Estimates, from a fitted model

For each compound: ML-estimated Young's modulus [GPa]; ML-estimated Debye temperature [kelvin]; ML-estimated thermal conductivity [W/(m K)]; ML-estimated heat of formation [eV/atom]; ML-estimated average volume per atom [Å³/atom]
Ti₀.₅₉Al₀.₄₁N: 449 900 23 -1.69 9.30
Sr₅In₂N₄: 85 290 2.5 -0.68 21.8
Hf₀.₉₈Ti₀.₀₂O₀.₉₃₅: 287 410 6.3 -2.81 12.50
V₅Mn: 146 430 32 -0.09 13.43
Hf₂.₀₈Ni₂Sn₀.₉₂: 199 320 15 -0.60 16.78
Ta₀.₅V₀.₅C: 495 690 27 -0.65 10.14
Ti₂V₂C₃O: 395 810 20 -1.23 9.71
Er₀.₆₆₇Yb₀.₆₆₇Lu₀.₆₂₇Tl₀.₀₄Si₂O₇: 189 470 4.1 -3.51 12.64